Learned estimates of DFT results for real and hypothetical materials (not simulated directly)

Calculations on the (0001) surface of SrNi4O8 (R-3m) with ML-r²SCAN yield a valence band maximum below the vacuum level of 2.21 eV. Calculations on the (110) surface of ScIn4N5 (Cmc21) with ML-r²SCAN yield a valence band maximum below the vacuum level of 5.33 eV. With ML-r2SCAN+U, we obtain for the (013) surface of CdFeInO4 (Imma) a valence band maximum below the vacuum level of 5.29 eV. Calculations on CLaN₂O₂Y(0001) surface (P3m1) with ML-r²SCAN yield a valence band maximum below the vacuum level of 5.58 eV.